ML-r2SCAN with hybrid band edges gives the amorphous Al0.8Ta0.2O1.7/Si3Ge heterojunction (remark: a learned potential made the glass; this method failed a lab check) a ΔEc (Al0.8Ta0.2O1.7 relative to Si3Ge) of 1.63 eV.